Estimated by a model fitted to DFT

Crystal, Space group, Case, Functional, Remark, Trap level Et − Ev (+/0) [eV]
diamond-cubic Ge, Fd-3m, "interstitial vanadium (V, which isn't a vacancy) next to interstitial vanadium (V, which isn't a vacancy)", estimated HSE06, shallow levels aren't counted, 0.45